Estimated by a model fitted to DFT

With surrogate r2SCAN+rVV10, we obtain for P4/mmm NbIr(110) on C2/c Cu6Sn5(001) a work of separation W_sep of 3.3 J m⁻².

With surrogate r2SCAN+rVV10, we obtain for Fm-3m Co2MnSi(111) on Pnma Fe3C(010) a work of separation W_sep of 4.8 J m⁻².

With surrogate r2SCAN+rVV10, we obtain for bcc Mo(111)/perovskite KMgH3(110) (remark: this method failed a lab check: work of separation) a work of separation W_sep of 1.8 J m⁻².

Calculations on rhombohedral Pd20Te7(01-12)/rhombohedral NaLuS2(10-14) with surrogate r2SCAN+rVV10 (remark: this method failed a lab check: work of separation) yield a work of separation W_sep of 1 J m⁻².